We used a machine-learned model to estimate what the named method would give for every value below; these are not calculations or measurements. Some random noise has been added.

Method: ML-estimated r2SCAN; property: relaxed separation work (lower of the values for leaving the impurity on the film or on the substrate); structure: the Co(0001)-on-In2O3(01-12) (corundum structure) interface carrying an amount of O equivalent to 0.17 ML (remark: not checked against measurements); value: 1.34 J/m^2.
We report the ML-estimated r2SCAN impurity-modified work of separation for the Au(111)/HfN(110) (rock salt type) stack with O at an areal density of 5.5 nm^-2 between the layers (remark: not checked against measurements) as 0.7 J/m^2.
Using ML-estimated r2SCAN+rVV10, we find that the work of separation (relaxed, with the impurity staying on whichever surface gives the lower energy) for Au(111) deposited over 6.1e14 atoms/cm² of H on BaSO4(100) (baryte type) (remark: this method failed a lab check: a work of adhesion's change between two substrates) is 0.4 J/m^2.
When an interface holding Cl impurities at 3.3e14 cm⁻² between Bi(0001) and ThO2(111) (fluorite type) (remark: this method failed a lab check: a work of adhesion's change between two substrates) is treated with ML-estimated r2SCAN+rVV10, the relaxed work of separation is 0.66 J/m^2.
